Machine-learning estimates, not calculations

## Nb(110) on Al-ended Ti2AlC(0001) (211 MAX structure)
surrogate r²SCAN+rVV10 results
remark: this method has passed no lab check, and failed one on pairs that react
W_sep: 3.9 J m-2

## InBi (001)/Ti₂AlC (0001)
surrogate r²SCAN+rVV10 results
W_sep: 2.6 J m-2

## MgB₂ (10-10)/KAuO₂ (001)
surrogate r²SCAN+rVV10 results
remark: this method failed a lab check: work of separation
W_sep: 0.4 J m-2

## Ta₃Al₂C (100)/GaF₃ (01-12)
surrogate r²SCAN+rVV10 results
remark: this method failed a lab check: work of separation
W_sep: 1.8 J m-2